According to ML-r2SCAN with HSE06 band edges, the YCu₅/O-terminated diamond(111) metal-semiconductor junction (remark: this method failed a lab check) has an electron Schottky barrier of 4.54 eV.
At the ML-r2SCAN with HSE06 band edges level, the Re₂P/O-terminated diamond(110) metal-semiconductor junction (remark: this method failed a lab check) shows an electron Schottky barrier of 3.50 eV.
According to ML-r2SCAN with HSE06 band edges, the MgIr₂/AlP(110) metal-semiconductor junction (remark: this method failed a lab check) has an electron Schottky barrier of 0.70 eV.
According to ML-r2SCAN with HSE06 band edges, the Pd₃Sn/Si(111) metal-semiconductor junction, with interfacial Pt (remark: this method failed a lab check) has an electron Schottky barrier of 0.65 eV.
According to ML-r2SCAN with HSE06 band edges, Sc3RuC4 on Si(111), with segregated O (remark: this method failed a lab check) has an electron Schottky barrier of 0.38 eV.
According to ML-r2SCAN with HSE06 band edges, the BaGe/3C-SiC(001) metal-semiconductor junction (remark: this method failed a lab check) has an electron Schottky barrier of 0.45 eV.
According to ML-r2SCAN with HSE06 band edges, the Sc₃In/AlN(0001) metal-semiconductor junction (remark: this method failed a lab check) has an electron Schottky barrier of 2.78 eV.
At the ML-r2SCAN with HSE06 band edges level, the TiCr₂/GaAs(110) metal-semiconductor junction (remark: this method failed a lab check) shows an electron Schottky barrier of 0.46 eV.
According to ML-r2SCAN with HSE06 band edges, the ZrNi₂Si₂/AlN(101̄0) metal-semiconductor junction (remark: this method failed a lab check) has an electron Schottky barrier of 2.39 eV.
According to ML-r2SCAN with HSE06 band edges, NbNi3 on GaP(001) (remark: this method failed a lab check) has an electron Schottky barrier of 1.21 eV.
According to ML-r2SCAN with HSE06 band edges, the WNi₄/CdSe(101̄0) metal-semiconductor junction (remark: this method failed a lab check) has an electron Schottky barrier of -0.07 eV.
At the ML-r2SCAN with HSE06 band edges level, Sc2Sb on H-terminated diamond(111) (remark: this method failed a lab check) shows an electron Schottky barrier of 4.63 eV.
According to ML-r2SCAN with HSE06 band edges, the TiAl₂/GaN(101̄0) metal-semiconductor junction (remark: this method failed a lab check) has an electron Schottky barrier of 0.63 eV.
At the ML-r2SCAN with HSE06 band edges level, the SrGe/Ga₂AsP(110) metal-semiconductor junction (remark: this method failed a lab check) shows an electron Schottky barrier of 0.96 eV.
At the ML-r2SCAN with HSE06 band edges level, the ScH₂/AlGaN₂(0001) metal-semiconductor junction (remark: this method failed a lab check) shows an electron Schottky barrier of 1.08 eV.
According to ML-r2SCAN with HSE06 band edges, the PtSn₂/Cd₂SeTe(001) metal-semiconductor junction (remark: this method failed a lab check) has an electron Schottky barrier of 0.08 eV.
According to ML-r2SCAN with HSE06 band edges, ZrB12 on GaP(001) (remark: this method failed a lab check) has an electron Schottky barrier of 0.92 eV.
According to ML-r2SCAN with HSE06 band edges, ZrCr2 on AlP(001) (remark: this method failed a lab check) has an electron Schottky barrier of 0.51 eV.
At the ML-r2SCAN with HSE06 band edges level, the ScSn₂/α-Ga₂O₃(0001) metal-semiconductor junction (remark: this method failed a lab check) shows an electron Schottky barrier of 0.18 eV.
At the ML-r2SCAN with HSE06 band edges level, CaAl2 on AlN(000-1) (remark: this method failed a lab check) shows an electron Schottky barrier of 1.65 eV.
According to ML-r2SCAN with HSE06 band edges, the TaNi₃/ZnO(101̄0) metal-semiconductor junction (remark: this method failed a lab check) has an electron Schottky barrier of -0.13 eV.
According to ML-r2SCAN with HSE06 band edges, the TiSe/β-Ga₂O₃(100) metal-semiconductor junction (remark: this method failed a lab check) has an electron Schottky barrier of 0.09 eV.
At the ML-r2SCAN with HSE06 band edges level, the Hf₂Pd/O-terminated diamond(111) metal-semiconductor junction (remark: this method failed a lab check) shows an electron Schottky barrier of 3.18 eV.
At the ML-r2SCAN with HSE06 band edges level, the VNi₂Ga/AlN(0001̄) metal-semiconductor junction (remark: this method failed a lab check) shows an electron Schottky barrier of 2.75 eV.